Estimates, from a fitted model

Columns: ML-estimated volume per atom [Å³]; ML-estimated formation enthalpy per atom [eV/atom]; ML-estimated characteristic Debye temperature [K]; ML-estimated Vickers hardness [GPa]
TiBH5C6Cl4O2: 15.10, -0.72, 230, 2.0
MnBi4Se7: 27.4, -0.39, 167, 1.2
Cd2Pt: 21.0, -0.32, 200, 2.5
Rb3AgSe2: 39.1, -1.07, 130, 0.51
Mn2PHO5 (Pnma): 11.11, -2.20, 464, 4.2
Ba7Li4Nb2S4O26: 14.53, -2.68, 339, 3.7
Ba2Fe3: 27.0, 0.13, 162, 2.3
Ca10Dy3As23: 22.9, -0.91, 281, 3.8
ZrB2Rh3 (P6/mmm): 12.35, -0.73, 529, 15
La4Al2O9: 15.75, -3.71, 422, 6.7
TlMnN3O9: 13.90, -0.62, 222, 1.1
Sm2Te4WO14: 14.62, -2.04, 287, 4.0
Sc2GeCl2 (R-3m): 22.7, -1.80, 318, 3.0
Ca3H6AuSIN2: 15.97, -0.87, 240, 1.9
Sc2Hf3Tl4: 22.3, -0.31, 216, 2.5
NdV2ClO9: 14.72, -2.16, 326, 3.7
TaCdTe2: 26.4, -0.42, 156, 1.6
Ge0.9Sn0.1Sb6Te10: 31.4, -0.15, 171, 0.67
Fe0.9Ni0.1Mo3S4 (P-1): 16.83, -0.70, 335, 4.5
Ba14Al4Ca2N7: 32.1, -0.61, 175, 2.0
Si2C2O3F5: 15.04, -2.38, 258, 2.8
Gd7Ge2Pt4: 23.3, -1.09, 204, 3.9
Ba0.5557Ca0.0483Tb0.387Ge1.01O2.97: 15.22, -2.75, 387, 7.0
Na2CdAlF7: 12.62, -3.17, 369, 2.4
RbTeNCl4O3: 22.9, -0.83, 153, 0.62
Zn3V3S9NO4: 20.6, -1.07, 271, 2.8
Mn2Nb2Pb2S9: 21.5, -0.90, 238, 2.1
CaYInO4: 13.34, -3.05, 473, 7.0
GdSbPdO4: 14.58, -2.13, 306, 5.6
SnHg3Pb2O8: 15.38, -1.02, 219, 3.3
Eu2Ni7: 14.50, -0.22, 289, 3.2
KCu3ISe2O9: 14.80, -0.97, 284, 3.7